Estimates, from a fitted model

Columns: ML-estimated H_V [HV]; ML-estimated formation enthalpy [eV per atom]; ML-estimated modulus of rigidity [GPa]; ML-estimated compression modulus [GPa]; ML-estimated Debye temperature θ_D [kelvins]
Hf₄NbC₅ | 2800 -1.03 201 250 580
Tl₄Si₂Se₅ | 79 -0.47 8.5 22 124
Rb2ZnAu4S4 | 122 -0.61 9.4 21 128
Ho₃AlPt | 482 -0.83 33.8 76 214
Mg0.5225Bi1.37Ge0.0275Pt | 279 -0.41 24.6 90 161
Ag₁.₉₉Cu₀.₀₁Zn₀.₉₅Fe₀.₀₅SnS₄ | 215 -0.49 18.5 56 233
Ti0.4Al0.6N | 2446 -1.64 150 220 872
Tm₃Te₄Sb₁₃ | 170 -0.49 23.4 45 196
Nb₂P₀.₁₄As₀.₈₆C (space group P6₃/mmc) | 649 -0.76 128 220 529
NaSmO₂ | 460 -3.03 53 90 408
Rh₂Pb | 344 -0.09 47.3 160 213
GaRbS | 119 -0.97 13.8 25 211
NiB₄ | 2633 -0.13 147 230 891
BiAsO₃ | 233 -1.35 25.7 47 247
Co₀.₅₈₂Cu₀.₃₈₈Sb₁.₉₉P₀.₀₂O₄ | 368 -1.41 21.0 52 262
CdSeO | 295 -0.75 25.0 80 246